Values estimated by a neural network for possibly hypothetical materials (not calculations).

With ML-r2SCAN+rVV10, we obtain for Fm-3m NaBr(100) on Pnma GeS(001) (remark: this method failed a lab check) a work of separation of 0.22 J/m².

With ML-r2SCAN+rVV10, we obtain for Cmcm AgCuS(001) with a Pm-3m RuAl(110) overlayer (remark: this method failed a lab check) a work of separation of 2.42 J/m².

With ML-r2SCAN+rVV10, we obtain for Pn-3m Ag2O(110) with a P4/nmm BiOBr(001) overlayer (remark: this method failed a lab check) a work of separation of 0.46 J/m².

With ML-r2SCAN+rVV10, we obtain for P2_1/c SrBiO3(010) with a P-6m2 WC(10-10) overlayer, lattice match 2 (remark: this method failed a lab check) a work of separation of 2.16 J/m².